{"formula": "PdBOF3", "sg": "P2_1/c", "xc": "ML-r²SCAN", "average LO phonon energy [meV]": 66}
{"formula": "VTiNaO5", "sg": "C2/c", "xc": "ML-r²SCAN", "average LO phonon energy [meV]": 75}
{"formula": "Ba2SrCaO4", "sg": "P2/m", "xc": "ML-r2SCAN+rVV10 and r2SCAN", "average LO phonon energy [meV]": 54}
{"formula": "CaIrO4", "sg": "P2/c", "xc": "ML-r²SCAN", "average LO phonon energy [meV]": 52}
{"formula": "Na2Ra2UO2Se4", "sg": "P-1", "xc": "ML-r²SCAN", "average LO phonon energy [meV]": 22}
{"formula": "Cs2SiP2", "sg": "Ibam", "xc": "ML-r2SCAN+rVV10 and r2SCAN", "average LO phonon energy [meV]": 24}
{"formula": "Cs3B6H12S4Br", "sg": "P63mc", "xc": "ML-r²SCAN", "average LO phonon energy [meV]": 16}
{"formula": "Ta2Bi2PbO9", "sg": "Cmc2_1", "xc": "ML-r²SCAN", "average LO phonon energy [meV]": 60}
{"formula": "RbBe2BO3Cl2", "sg": "R-3c", "xc": "ML-r²SCAN", "average LO phonon energy [meV]": 49}
{"formula": "CuTm3GeS7", "sg": "P6_3", "xc": "ML-r²SCAN", "average LO phonon energy [meV]": 31}
{"formula": "La11P3O24", "sg": "Cc", "xc": "ML-r²SCAN", "average LO phonon energy [meV]": 55}
{"formula": "BiSCl", "sg": "Pnma", "xc": "ML-r2SCAN+rVV10 and r2SCAN", "average LO phonon energy [meV]": 24}
{"formula": "MgRbF3", "sg": "Pm-3m", "xc": "ML-r²SCAN", "average LO phonon energy [meV]": 53}
{"formula": "Bi2SrSe4", "sg": "C2/m", "xc": "ML-r2SCAN+rVV10 and r2SCAN", "average LO phonon energy [meV]": 18}
{"formula": "ZnBaTeO5", "sg": "C2/c", "xc": "ML-r²SCAN", "average LO phonon energy [meV]": 52}
{"formula": "HfAg2F8", "sg": "P-3m1", "xc": "ML-r²SCAN", "average LO phonon energy [meV]": 41}